Crystal, Symmetry, Functional, Volume-normalised absorption cross-section of a small spherical particle in water over 700–1350 nm [μm²/μm³]
Ru2TiLa, No. 123, ML-DFT-r2SCAN, 4.33
Ba2Cu4BiSb3, No. 115, ML-r²SCAN+rVV10, 11.0
BaCu2Ta2, No. 139, ML-DFT-r2SCAN, 5.92
Th2Rh4Zn3Al, No. 115, ML-DFT-r2SCAN, 5.07
LaPt2Zn, No. 139, ML-DFT-r2SCAN, 5.29
Ca2IrZn3, No. 166, ML-DFT-r2SCAN, 5.47
Sc2MoC3, No. 55, ML-DFT-r2SCAN, 6.81
BaCo2Ga2, No. 70, ML-DFT-r2SCAN, 5.03
GdFe2Co2Rh14, No. 1, ML-DFT-r2SCAN, 2.33
Y6Al2Ga, No. 71, ML-DFT-r2SCAN, 5.35
Fe2SiAs, P4mm, ML-DFT-r2SCAN, 4.22
Zr8Al2GaNiC4, No. 5, ML-DFT-r2SCAN, 5.75
ScNiAuAl, F-43m, ML-DFT-r2SCAN, 6.04
Sr2MgLu4Y3, No. 115, ML-r²SCAN+rVV10, 6.51
Ti2SiIr5Rh3, R-3m, ML-DFT-r2SCAN, 3.35
Sr2ZnAl7, P4mm, ML-DFT-r2SCAN, 4.48
Ca11Cu6Ni45Ag3, Pmm2, ML-DFT-r2SCAN, 4.66
La3Y4Hf4MgAg4, P3m1, ML-DFT-r2SCAN, 4.79
CaZr2MoIn2, No. 123, ML-DFT-r2SCAN, 5.18
Ra8Au3S, No. 121, ML-r²SCAN+rVV10, 10.2
CuNi2IrRh12, No. 5, ML-DFT-r2SCAN, 1.64
Cd2OBr, No. 123, ML-DFT-r2SCAN, 13.5
InGaRhS4, No. 74, ML-DFT-r2SCAN, 8.7
Ca2NdZn11Si2Pd4, P31m, ML-DFT-r2SCAN, 4.68